Machine-learning estimates, not calculations

[ML-r2SCAN+rVV10] Ti3AlC(111) covered by NbSb2(001): work of separation W_sep = 3.65 J/m2
[ML-r2SCAN+rVV10] MoO3(100) covered by TmTl(111) (remark: this method failed a lab check: work of separation): work of separation W_sep = 3.31 J/m2
[ML-r2SCAN+rVV10] Ag(110) covered by Os(10-11): work of separation W_sep = 3.15 J/m2
[ML-r2SCAN+rVV10] NiAl(110) on a MgSiN2(100) substrate (remark: this method failed its lab check): work of separation W_sep = 1.81 J/m2
[ML-r2SCAN+rVV10] Ba2CaWO6(112) covered by TaSe3(001) (remark: this method failed a lab check: work of separation): work of separation W_sep = 0.61 J/m2
[ML-r2SCAN+rVV10] MgAu(100) covered by Sn(101): work of separation W_sep = 1.58 J/m2
[ML-r2SCAN+rVV10] Pm-3m PdCu3(100) on P21 HfZrO4(001) [ferroelectric hafnia (100)] (remark: this method failed a lab check: work of separation): work of separation W_sep = 1.41 J/m2
[ML-r2SCAN+rVV10] LiAlSi(110) covered by Mo2C(010) (remark: this method failed a lab check: work of separation): work of separation W_sep = 2.8 J/m2